Estimates, from a fitted model

For each compound: ML-estimated fundamental band gap [eV]; ML-estimated Debye temperature [K]; ML-estimated melting point [kelvins]; ML-estimated highest optical mode frequency [cm⁻¹]
In0.44Ga0.56As 0.80 281 1200 258
La₀.₄Y₁.₆MgO₄ 5.74 514 2200 669
CsNa3(SeO3)2 4.83 289 930 811
NaPbPS4 2.60 203 920 573
NiS₁.₈₁Se₀.₁₉ 0.41 402 1200 458
Al0.93Ga0.07P 2.48 517 2100 459
DyGeO₆Ta (Pnma, #62) 4.32 455 2000 900
Li₄O₅Se (P1̄, #2) 4.70 547 1100 832
Br₂O₃Pb₂Te 3.11 157 920 606
Ga₀.₉₅Al₀.₀₅TaO₄ (P2/c, #13) 4.66 510 1800 860
Ba₂NdNb₀.₈Ru₀.₂O₆ 2.14 369 2300 786
BiS₀.₈Te₀.₂I 1.17 133 800 277
EuSe3 0.83 191 1200 235
Li2VAgS4 1.69 228 980 505
Li2Sn0.95Ti0.05TeO6 3.94 526 1500 791
Ca₃ClO₈W₃ 1.04 376 1800 742
GaHo₃S₆ 2.83 287 1700 370
TiAg8O6 1.60 199 1100 609
Mn₂La₀.₀₅Ti₀.₉₅O₄ 2.40 507 1700 694
AgSe₂.₉S₀.₁I 1.76 134 610 331
Mg₀.₉₇Ga₁.₅₈₄Fe₀.₃₉₆O₄ 3.10 621 1900 716
BaGa₂Te₄ 1.41 167 1200 234
Tl₉SmTe₅.₉₆Se₀.₀₄ 0.46 122 960 136
Bi₂S₁₅Sc₈ 1.46 329 1600 380